{"compound": "rhombohedral CrF6Mg", "space_group": "R-3", "method": "ML-r2SCAN+U and HSE06", "εs": 5.8}
{"compound": "orthorhombic Al2La3Ni8Sr2Zn", "space_group": "Pmmn", "method": "ML-r²SCAN", "shear modulus μ [GPa]": 24}
{"compound": "Bi", "space_group": "R-3m", "system": "dilute Ag solute", "method": "ML-r2SCAN+rVV10", "impurity solution energy relative to its pure element [eV]": 1.1}
{"compound": "orthorhombic AsGaO3", "space_group": "Pnma", "method": "ML-HSE", "predicted bandgap energy [eV]": 4.1}
{"compound": "RhB", "space_group": "Pnma", "method": "ML-r2SCAN, quasi-harmonic to first order", "r2SCAN-calculated average linear thermal expansivity at room temperature [10⁻⁶/K]": 7}
{"compound": "Pm-3m NdZn(110) on Fm-3m CaO(100), fit 2", "method": "ML-r2SCAN+rVV10 with HSE06 band edges", "remark": "this method failed a lab check; 4f levels left out", "n-type Schottky barrier height [eV]": 1.3}
{"compound": "tetragonal Co2Mg4Pr", "space_group": "P42/mnm", "method": "ML-r²SCAN", "shear modulus μ [GPa]": 28}
{"compound": "monoclinic GaO5TiY(11-1)", "space_group": "C2/c", "system": "from the bulk band edges", "method": "ML-r²SCAN", "ionization potential [eV]": 6.8}
{"compound": "hexagonal C2PtW3", "space_group": "P-6m2", "system": "neutral platinum vacancy defect, Pt-rich", "method": "ML-r²SCAN", "formation energy E_f [eV]": 2.2}
{"compound": "Mg2Er on Si(111), with segregated Sb", "method": "ML-r2SCAN with HSE06 band edges", "remark": "this method failed a lab check; 4f levels left out", "n-type Schottky barrier height [eV]": 0.3}
{"compound": "Ta5Ge3(110) (I4/mcm)/KAlF4(001) (P4/mbm) stack", "method": "ML-r2SCAN+rVV10 with HSE06 band edges", "remark": "this method failed a lab check", "n-type Schottky barrier height [eV]": 2.6}
{"compound": "monoclinic InS3Sb(110)", "space_group": "C2/c", "method": "ML-RPBE", "hydrogen adsorption energy calculated with the RPBE functional [eV]": 0.6}
{"compound": "Lu2In3P5", "space_group": "R-3m", "method": "ML-r2SCAN+rVV10", "bulk modulus B [GPa]": 83}
{"compound": "Ti2PbC", "space_group": "P63/mmc", "method": "ML-GGA-PBEsol", "bulk modulus B [GPa]": 134}
{"compound": "orthorhombic Ag4Au6Se8Sn21", "space_group": "Cmcm", "method": "ML-r²SCAN", "bulk modulus B [GPa]": 55}
{"compound": "ScNi2(111) (Fd-3m) deposited on ZnSe(110) (F-43m)", "method": "ML-r2SCAN+rVV10", "remark": "this method failed a lab check", "work per unit area to separate the interface into two free surfaces [J m⁻²]": 2.1}
{"compound": "orthorhombic O6Os2Ru", "space_group": "Pnnm", "method": "ML-r²SCAN", "predicted bandgap energy [eV]": 0.0}
{"compound": "CoAl(110)/MoSi2(110) stack", "method": "ML-r2SCAN+rVV10", "remark": "this method failed a lab check", "reversible work per unit area to separate the interface into two free surfaces [J m⁻²]": 3.9}
{"compound": "tetragonal Cr5Fe4Se", "space_group": "P4/mmm", "method": "ML-r²SCAN", "ΔEf [eV atom⁻¹]": 0.1}
{"compound": "rhombohedral O24SrV6Zr4", "space_group": "R-3", "method": "ML-r²SCAN", "remark": "without LO-TO splitting", "top zone-centre optical mode [cm⁻¹]": 1024}
{"compound": "tetragonal BrHgI3In4Zn3", "space_group": "I4/mmm", "method": "ML-r²SCAN", "predicted bandgap energy [eV]": 0.0}
{"compound": "Ca2NiAg", "space_group": "Amm2", "system": "neutral Ni vacancy, Ni-rich", "method": "ML-r²SCAN", "formation energy E_f [eV]": 0.2}
{"compound": "triclinic C4H6O6", "space_group": "P-1", "system": "neutral oxygen vacancy defect, O-rich", "method": "ML-r²SCAN", "formation energy E_f [eV]": 2.4}
{"compound": "Sr2MnMoO6", "space_group": "I4/m", "method": "ML-r2SCAN+U and HSE06", "εs": 35}